Machine-learning estimates, not calculations

Formula, Functional, W_sep [J/m²]
antifluorite Ir2P (110) with a tetragonal NbAs (103) overlayer, ML-predicted r²SCAN+rVV10, 2.45